Estimates, from a fitted model

For each compound: ML-estimated fundamental gap [eV]; ML-estimated enthalpy of formation [eV/atom]; ML-estimated volume per atom [Å³]; ML-estimated indentation hardness [HV]
CsTbHgSe2.95S0.05 2.41 -1.40 30.8 128
CsLu2Na3Se5 2.48 -1.68 28.0 167
S3Au2 [R-3c] 1.37 0.01 21.8 141
P0.06Ge0.94 0.66 -0.01 22.1 674
KVPbO4 3.06 -2.11 16.93 233
Ge0.9Si0.1Te 0.69 -0.20 27.3 128
K0.94Rb0.06Fe2BiO5 1.81 -1.64 13.73 456
Ba5GeBr6O4 4.15 -2.63 27.6 186